Values estimated by a neural network for possibly hypothetical materials.

ML-r2SCAN + SOC gives NbO2I (Pnma) a spin-splitting coefficient α_VB of 0.0000 eV Å. ML-r2SCAN + SOC predicts that Br₁₂CaCl₂Ge₆Se (R3̄m) has a spin-splitting coefficient α_VB of 0.0000 eV Å. ML-r2SCAN + SOC predicts that Sr₅TaN₅ (strontium tantalum nitride) (Pbcm) has a spin-splitting coefficient α_VB of 0.0000 eV Å. ML-r2SCAN + SOC gives As₃PS₂Se₂ (Pmn2₁) a spin-splitting coefficient α_VB of 0.1400 eV Å. ML-r2SCAN + SOC gives Ru₇TiO₁₆ (ruthenium titanium oxide) (P1) a spin-splitting coefficient α_VB of 0.0876 eV Å. ML-r2SCAN + SOC predicts that As₂O₁₀Te₂W (C2/c) has a spin-splitting coefficient α_VB of 0.0000 eV Å. ML-r2SCAN + SOC gives sodium dimolybdate (P1̄) a spin-splitting coefficient α_VB of 0.0000 eV Å. ML-r2SCAN + SOC gives B₈Nb₂O₉SrTh (Cmce) a spin-splitting coefficient α_VB of 0.0000 eV Å. ML-r2SCAN + SOC gives bismuthyl iodide (P4/nmm) a spin-splitting coefficient α_VB of 0.0000 eV Å. ML-r2SCAN + SOC predicts that Li2TlBi3S6 (C2/m) has a spin-splitting coefficient α_VB of 0.0000 eV Å. ML-r2SCAN + SOC gives K2Rb2PbCl6 (C2/m) a spin-splitting coefficient α_VB of 0.0000 eV Å. ML-r2SCAN + SOC predicts that BaRaTa₂O₇ (barium radium tantalum oxide) (Imma) has a spin-splitting coefficient α_VB of 0.0000 eV Å. ML-r2SCAN + SOC gives BrLaMoO₄ (C2/m) a spin-splitting coefficient α_VB of 0.0000 eV Å. ML-r2SCAN + SOC gives C₁₈H₁₅BrV₄O₂ (P1̄) a spin-splitting coefficient α_VB of 0.0000 eV Å. ML-r2SCAN + SOC predicts that Ra₃TiO₅ (radium titanium oxide) (I4/mcm) has a spin-splitting coefficient α_VB of 0.0000 eV Å. ML-r2SCAN + SOC gives Hg3GeO2F6 (R-3m) a spin-splitting coefficient α_VB of 0.0000 eV Å.